Estimated by a model fitted to DFT

estimated DFT-HSE06 gives a Cu dopant on a Hf site next to an interstitial Li atom in m-hafnia a binding energy for Cu_Hf^1- + Li_i^1+ ⇌ (Cu_Hf-Li_i)^0 (energy released on pairing) of 1.24 eV. surrogate DFT-HSE06 gives a Sc dopant on a Ce site next to a W dopant on a Ce site in fluorite cerium dioxide a binding energy for Sc_Ce^1- + W_Ce^2+ ⇌ (Sc_Ce-W_Ce)^1+ (energy released on pairing) of 0.62 eV. estimated DFT-HSE06 predicts that an interstitial H atom next to an interstitial vanadium atom in silicon has a binding energy for H_i^0 + vanadium_i^1+ ⇌ (H_i-vanadium_i)^1+ (energy released on pairing) of 1.86 eV. ML-estimated DFT-HSE06 gives a Be dopant on a Zn site next to a Na dopant on a Zn site in zinc selenide a binding energy for Be_Zn^0 + Na_Zn^1- ⇌ (Be_Zn-Na_Zn)^1- (energy released on pairing) of 0.16 eV. ML-estimated DFT-HSE06 predicts that a Mg dopant on a Ga site next to a Ni dopant on a Ga site in monoclinic gallium(III) oxide has a binding energy for Mg_Ga^1- + Ni_Ga^1- ⇌ (Mg_Ga-Ni_Ga)^2- (energy released on pairing) of -0.38 eV. ML-predicted DFT-HSE06 gives a Ge dopant on a Si site next to an I dopant on an O site in α-quartz silica a binding energy for neutral defects (energy released on pairing) of 1.37 eV. ML-estimated DFT-HSE06 predicts that a C dopant on a Ga site next to a Zn dopant on a Ga site in gallium arsenide has a binding energy for Fermi energy at the conduction band edge (energy released on pairing) of 0.28 eV. ML-predicted DFT-HSE06 gives a Be dopant on a Si site next to an In dopant on a C site in 3C-silicon carbide (F-43m) a binding energy for neutral defects (energy released on pairing) of 3.68 eV.